Machine-learning estimates, not calculations

1. P4/mmm TiAl(101) on R-3m B(10-11): surrogate r2SCAN+rVV10 (remark: this method failed a lab check: work of separation) work of separation 4.05 J/m²
2. I4/mcm CuAl2(110) on P63/mmc Sr(0001): surrogate r2SCAN+rVV10 work of separation 1.74 J/m²
3. Si₂CN₄(100) grown on Mg₂Sn(111): surrogate r2SCAN+rVV10 work of separation 1 J/m²
4. SrAgP(0001) grown on NiCl₂(0001): surrogate r2SCAN+rVV10 work of separation 0.54 J/m²
5. Al(111) on W2C(111) (ζ-Fe2N structure): surrogate r2SCAN+rVV10 (remark: this method has passed no lab check, and failed one on pairs that react) work of separation 3.24 J/m²
6. Pm-3n V3Sb(110) on P-6m2 WN(0001): surrogate r2SCAN+rVV10 work of separation 6.77 J/m²
7. NbSi₂(101̄0) grown on Sc₂Te₃(001): surrogate r2SCAN+rVV10 (remark: this method failed a lab check: work of separation) work of separation 1.35 J/m²
8. ZrIr₃(100) grown on hexagonal YSi₂(101̄0): surrogate r2SCAN+rVV10 work of separation 6.63 J/m²
9. Mg(0001) on Ta-ended TaN(10−11) (tungsten carbide structure): surrogate r2SCAN+rVV10 (remark: this method has passed no lab check, and failed one on pairs that react) work of separation 2.61 J/m²
10. F-43m AgI(100) on C2/m Al2O3(100): surrogate r2SCAN+rVV10 work of separation 0.26 J/m²
11. P6/mmm YB2(11-20) on P21/m Bi2In4S9(001): surrogate r2SCAN+rVV10 (remark: this method failed a lab check: work of separation) work of separation 2.48 J/m²
12. SrIn₂O₄(100) grown on RbTmO₂(101̄4): surrogate r2SCAN+rVV10 work of separation 1.33 J/m²